Within ML-r²SCAN, monoclinic Ag8BeV7F48 [C2/m] is found to have an E_form of -2.51 eV per atom.
Within ML-r2SCAN+rVV10 with HSE06 band edges, a vacant Te site in orthorhombic Sb2TeSe2 [Fmmm] (in the growth limit that most favours this defect) (remark: further charges may be stable) is found to have a formation energy with the Fermi level at midgap of 0.91 eV.
A (10-13)-oriented surface of hexagonal CaO (quicklime) [P6_3/mmc] was studied in ML-r²SCAN, where its E_surf equals 1.18 J/m2.
Within ML-r²SCAN, tetragonal Co2AlGe2 [I4/mmm] is found to have a predicted band gap of 0.00 eV.
Within ML-r2SCAN+rVV10, the Td-WTe2/single-layer arsenene contact is found to have a work per unit area to rigidly separate the interface of 0.26 J/m2.
Within ML-QSGW, tetragonal BaAg2GeS4 [I-42m] is found to have a predicted band gap of 2.39 eV.
Ga0.07As0.15Se0.78 glass was studied in ML-r2SCAN+rVV10 (remark: a learned potential made the glass), where its density ρ equals 4.37 g/cc.
Within ML-r2SCAN+U, the (111) surface of Ba2CoTeO6 [Fm-3m] (from the bulk band edges) is found to have an IP of 4.47 eV.
Within ML-r²SCAN, monoclinic ZnAl4O7 [C2/c] is found to have a predicted band gap of 4.41 eV.
a Ru3Sr/a-SiO2 stack was studied in ML-r²SCAN (remark: a learned potential made the glass; this method failed a lab check), where its effective work function (EWF) equals 2.99 eV.
monoclinic Ag5Sb [C2/m] was studied in ML-HSE06, where its predicted band gap equals 0.00 eV.
rhombohedral Ca3IrO6 [R-3] was studied in ML-r²SCAN (remark: without LO-TO splitting), where its ω_max(Γ) equals 731 cm⁻¹.
Within ML-RPBE, a (001)-oriented surface of orthorhombic LaPt2Ge [Cmcm] is found to have an energy of hydrogen adsorption with the revised Perdew–Burke–Ernzerhof (RPBE) functional of -0.30 eV.
Lanthanum dissolved at low concentration in α-chromium metal was studied in ML-r²SCAN, where its enthalpy of dissolution of the solute from its elemental form equals 4.81 eV.
Within ML-r2SCAN+rVV10, double-layer HgCdAsBr (remark: this method failed a lab check) is found to have a work of adhesion of 0.356 J/m2.
Tl in the Ni matrix (T = 450 K) was studied in ML-r²SCAN, where its free energy of grain boundary segregation equals -0.99 eV.
Cu2MnSiS4 [Pmn21] was studied in ML-r2SCAN and r2SCAN+rVV10, where its low-frequency dielectric constant equals 8.7.
amorphous Hf73Mg27 oxide was studied in ML-r2SCAN with HSE06's shift (remark: a learned potential made the glass; this method failed a lab check), where its predicted Tauc gap equals 5.57 eV.
Within ML-r2SCAN+rVV10, AgMg(110) on Mg2SiO4(100) (olivine structure) (remark: this method failed a lab check) is found to have an interfacial work of separation of 1.02 J/m2.
tetragonal CaPt2ZnSi [P4/nmm] was studied in ML-r²SCAN, where its ωp equals 4.84 eV.
orthorhombic Mg16Zn9Ir4Pt8Au3 [Cmm2] was studied in ML-r²SCAN, where its ωp equals 4.46 eV.
Within ML-r2SCAN+rVV10, triclinic TcH13C13Br2O5 [P-1] (remark: without LO-TO splitting) is found to have an ω_max(Γ) of 3223 cm⁻¹.
Within ML-r2SCAN with HSE06's shift, amorphous Al61B29Si10 oxide (remark: a learned potential made the glass; this method failed a lab check) is found to have a predicted Tauc gap of 6.35 eV.
Within ML-r²SCAN, cubic YScMgIn [F-43m] is found to have an ωp of 2.83 eV.
Within ML-r²SCAN, monoclinic NdLa3(GaO3)4 [C2/c] is found to have an E_form of -2.96 eV per atom.
Within ML-r2SCAN+rVV10, a neutral vacant Ag site in tetragonal Ag2CuGeTeSe3 [P4_2/nnm] (under silver-rich conditions) is found to have a defect formation enthalpy ΔHf of 0.49 eV.
Within ML-r2SCAN+rVV10, a Fm-3m HoAs(100)/Pnnm InS(100) junction (remark: this method failed a lab check) is found to have an interfacial work of separation of 0.53 J/m2.
a film of V3Sb on SiGe(001) was studied in ML-r2SCAN with HSE06 band edges (remark: this method failed a lab check), where its n-type Schottky barrier equals 0.64 eV.
Within ML-r2SCAN+rVV10, monoclinic NdGe3Mo2BrO13 [C2/m] is found to have an E_form of -2.13 eV per atom.
Within ML-HSE06, triclinic Ti2PoO6 [P-1] is found to have a high-frequency dielectric constant of 5.64.
Within ML-r²SCAN, rhombohedral Sc15Cu3Ir4Ru8 [R-3m] is found to have an ωp of 4.08 eV.
Sc0.19Te0.81 glass was studied in ML-r2SCAN with HSE06's shift (remark: a learned potential made the glass; this method failed a lab check), where its predicted Tauc gap equals 0.82 eV.